These calculated values have been blurred a little, so none is exact

| Crystal | Case | Theory | Remark | E<sub>m</sub> along [0 0 1] [eV] |
|---|---|---|---|---|
| α-quartz SiO<sub>2</sub> | Hf<sub>i</sub> migration, 2+ charge state | approximate r2SCAN | The lowest form's or the saddle's largest moves, in the smaller cell and then in HSE06, add up to over 0.8 Å, so HSE06's value is less sure; At the highest saddle the closed shell isn't the lowest electronic state | 1.39 |